ML estimates for real and hypothetical materials (not simulated directly).

ML-r2SCAN meta-GGA predicts that tetragonal KIr₂Ge₂ in I4/mmm has an elastic constant (C44) of 34 GPa.
ML-r2SCAN meta-GGA gives Sr9Hf6Ag2Au in P4/mmm an interband ε2 (1.5 eV) of 20.